{"formula": "Cs3GeF7", "sg": "P4/mbm", "case": "F vacancy, in the growth that favours it most", "xc": "ML-r²SCAN with HSE06 band edges", "remark": "further charges may be stable", "charge-state -1 formation energy (EF at the VB maximum) [eV]": 6.5}
{"formula": "rhombohedral W3C2H", "sg": "R3m", "xc": "ML-DFT-r2SCAN", "N(EF) [per eV per atom]": 0.26}
{"formula": "RbYSeS", "sg": "R3m", "xc": "ML-r²SCAN+rVV10", "hole eff. mass (c direction) [mₑ]": 5}
{"formula": "monoclinic GaCuBaF6", "sg": "C2", "xc": "ML-r²SCAN shifted to the HSE06 gap", "Abbe number": 49}